Estimates, from a fitted model

# ML-estimated band-gap energy [eV]; ML-estimated bulk modulus K [GPa]; ML-estimated Debye temperature [K]; ML-estimated coefficient of thermal conductivity [W/mK]; ML-estimated mean atomic volume [Å³ per atom]
Sr3ZnIrO5.7S0.3: 1.37, 121, 360, 1.61, 13.84
Fe2InGdBa3S9: 1.27, 52, 250, 0.92, 24.9
Mg2Nb2O7: 4.12, 129, 510, 1.98, 12.08
Cs2AgBi0.15Sb0.85Br6: 2.14, 22.8, 140, 0.364, 35.8
ErNi0.96Cu0.04Bi (F-43m): 0.06, 90, 250, 3.13, 21.8
LaEu0.1Lu0.9O3: 3.99, 148, 390, 2.44, 14.80
CsLaCd0.99Mg0.01Se3: 2.72, 21.7, 150, 0.70, 33.2
SnLi2BaO4: 4.31, 78, 390, 2.86, 13.50